Compound & Symmetry & System & Method & Remark & Result \\
\hline
amorphous N44Al56 at 2.686 g/cm³ & - & - & ML-r2SCAN & a learned potential made the glass & static k value 10 \\
Cr (elemental chromium) & Im$\bar{3}$m & dilute Hf impurity & ML-r2SCAN & - & solution energy E$_{sol}$ (elemental solute reference) 1.4 eV \\
EuLa$_{2}$Se$_{4}$ & Pnma & - & ML-HSE06 & - & predicted band-gap energy 1.3 eV \\
a-Mg$_{0.6}$Si$_{0.23}$La$_{0.17}$O$_{1.32}$ & - & - & ML-r²SCAN+rVV10 & a learned potential made the glass & modulus of elasticity 103 GPa \\
Ga$_{2}$CaSb & P$\bar{4}$m2 & - & ML-HSE06 & - & predicted band-gap energy 0.0 eV \\
Nb$_{2}$CuOsSi$_{2}$ & I$\bar{4}$2d & (0 0 1) slab & ML-r2SCAN & - & E$_{surf}$ 2.4 J/m2 \\
BaCu$_{2}$SnS$_{4}$ (barium copper tin sulfide) & P3$_{1}$21 & magnesium-on-copper substitution, defect formation energy minimized over growth conditions & ML-r²SCAN with HSE06 band edges & further charges may be stable & formation energy ΔE$_{f}$ with the Fermi level at the center of the bandgap 0.6 eV \\
SrBi$_{2}$Ta$_{2}$O$_{9}$ (100) [Cmc2$_{1}$]/Ag$_{2}$ZnSnS$_{4}$ (001) [I$\bar{4}$2m] & - & - & ML-r²SCAN+rVV10 with HSE06 band edges & - & valence band offset ΔE$_{v}$ (positive if lower in the substrate) -2.7 eV \\
Zn$_{2}$SnSiAs$_{4}$ & I$\bar{4}$ & arsenic vacancy defect & ML-DD-RSH-CAM & further charges may be stable & (1+/0) donor level above the valence band 0.6 eV \\
ZrB$_{12}$ deposited on Si (111) & - & - & ML-r²SCAN with HSE06 band edges & this method failed a lab check & φ$_{Bn}$ 0.4 eV \\
Al$_{2}$Cd$_{3}$B$_{4}$Te$_{12}$ & Cc & - & ML-r²SCAN+rVV10 & - & isotopically pure average lattice thermal conductivity at 300 K (r2SCAN, BTE) 1.8 W/(m·K) \\
a-Se$_{0.91}$Te$_{0.09}$ & - & - & ML-r²SCAN with HSE06's shift & a learned potential made the glass; this method failed a lab check & predicted Tauc band gap 1.3 eV \\
CsTmCdTe$_{3}$ & Cmcm & (0 1 0) slab, from the bulk band edges & ML-HSE06 & 4f levels left out & ionisation energy 3.0 eV \\
Sc$_{18}$Cr$_{3}$S$_{16}$O$_{8}$ & I4/mmm & - & ML-r2SCAN & - & resistivity ρ at 300 K 88 μΩ-cm \\
Ca$_{2}$ZnUO$_{6}$ & Fm$\bar{3}$m & - & ML-r2SCAN & - & shear modulus G 47 GPa \\
Zn$_{4}$SiGeTe$_{2}$S$_{2}$ & R3m & (01$\bar{1}$5) slab & ML-r²SCAN+rVV10 & - & ionisation energy 5.2 eV \\
MgHfIrAl & F-43m & Hf vacancy & ML-HSE06 & further charges may be stable & (0/1-) acceptor level above the valence band 0.1 eV \\
In$_{0.25}$Al$_{0.1875}$Ga$_{0.5625}$As/In$_{0.0625}$Ga$_{0.9375}$As$_{0.1875}$P$_{0.8125}$ heterostructure grown on GaP(110) & - & - & ML-HSE06 + SOC & this method failed a lab check & conduction band offset ΔE$_{c}$ (positive if lower in the first layer) 0.4 eV \\
ErAuSn (100) [F$\bar{4}$3m] with a KTaO$_{3}$ (110) [Pm$\bar{3}$m] overlayer & - & - & ML-r²SCAN+rVV10 & this method failed a lab check & work per unit area to separate the interface into two free surfaces 1.2 J/m2 \\
a-Se$_{0.67}$As$_{0.26}$Si$_{0.07}$ & - & - & an ML model of a learned potential & - & mass density (ρ) 4.0 g cm⁻³ \\
PdAg$_{4}$Cu$_{7}$ & I222 & (0 1 1) slab & ML-r2SCAN & - & E$_{surf}$ 1.3 J/m2 \\
crystalline Hf3TiC4 on amorphous HfO2 & - & - & ML-r2SCAN & a learned potential made the glass & unrelaxed work of separation 1.9 J/m2 \\
Be2GeO4 & I-42m & - & ML-HSE06 with spin-orbit coupling where it matters, averaged at 300 K & - & average hole effective mass (HSE06) 2.0 m₀ \\
Zr$_{7}$SnO$_{16}$ & P$\bar{1}$ & ($\bar{2}$ 1 1) slab & ML-r2SCAN & - & ionisation energy 6.9 eV \\